Estimated by a model fitted to DFT

Compound  Symmetry  System  Theory  Remark  Result
rutile SnO2  -  nearest-neighbor pair of silicon at a tin site and substitutional niobium on the tin sublattice  surrogate HSE06  -  fixed-charge binding energy (q = +1) 0.23 eV
alpha-Al2O3  -  boron in place of one aluminum atom paired with niobium in place of one aluminum atom  surrogate HSE06  -  defect-pair binding energy for B_Al(-2) + Nb_Al(-2) → B_Al–Nb_Al(-4) 0.79 eV
zinc-blende GaAs  F-43m  interstitial H next to interstitial vanadium (V, which isn't a vacancy)  ML-estimated HSE06  shallow levels aren't counted  ε(+/0) − E_v 0.59 eV
diamond cubic Si  Fd-3m  Be on Si's site next to interstitial vanadium (V, which isn't a vacancy)  ML-predicted HSE06  -  binding energy E$_b$ (isolated defects minus complex) for Be$_\text{Si}^{-2}$ + vanadium$_\text{i}^{+2}$ + h⁺ ⇌ (Be$_\text{Si}$–vanadium$_\text{i}$)$^{+1}$ 2.18 eV
TiO2  P42/mnm  F_int, q = +1, rutile  ML-r2SCAN  -  energy barrier for diffusion (excluding formation) 1.5 eV
monoclinic ZrO2  -  nearest-neighbor pair of tantalum at a zirconium site and barium in place of one zirconium atom  ML-estimated HSE06  -  pair binding energy for a Fermi level at the host's own trapped hole's level -0.1 eV
2H-WS2  -  O at a site normally held by S as a nearest neighbour of an interstitial Mn atom  ML-estimated HSE06  -  stabilization energy of the pair in O_S(0) + Mn_i(+2) → O_S–Mn_i(+2) 0.03 eV
rhombohedral perovskite LaAlO3  -  Ag_Al-N_O complex  ML-estimated HSE06  shallow levels aren't counted  energy of the +4/+3 transition above the valence band top 0.14 eV